{"formula": "monoclinic C7H7N3O2", "sg": "No. 7", "case": "C on the H site", "xc": "ML-r2SCAN with HSE06 band edges", "remark": "further charges may be stable", "transition level ε(0/+) measured from the VBM [eV]": 1.33}
{"formula": "Li2YBiTe", "sg": "P-1", "xc": "ML-r²SCAN", "bulk elastic modulus [GPa]": 36.2}
{"formula": "monoclinic Hf6As2O(711) surface", "sg": "No. 12", "xc": "ML-GGA-PBEsol", "surface energy γ [J/m²]": 1.82}
{"formula": "a-Pb-Si-Ge (8 at.% Si and 5 at.% Ge, balance Pb)", "xc": "ML-r2SCAN with HSE06's shift", "remark": "a learned potential made the glass; this method failed a lab check", "predicted Tauc gap energy ET [eV]": 1.08}
{"formula": "rhombohedral Ba4HfSe6", "sg": "No. 148", "case": "absolute temperature 300 K", "xc": "ML-r2SCAN+rVV10", "κL (isotopically pure) [W m-1 K-1]": 1.26}
{"formula": "monoclinic SrAsSe", "sg": "No. 12", "case": "As vacancy defect", "xc": "ML-HSE", "remark": "further charges may be stable", "transition level ε(-/0) measured from the VBM [eV]": 0.45}
{"formula": "tetragonal Pr5Cu5Sb5Se2O3", "sg": "No. 129", "xc": "ML-r²SCAN", "remark": "without LO-TO splitting", "highest optical phonon frequency at Γ [cm-1]": 376}
{"formula": "tetragonal YNiCo6", "sg": "No. 123", "xc": "ML-r²SCAN", "formation enthalpy [eV atom⁻¹]": -0.01}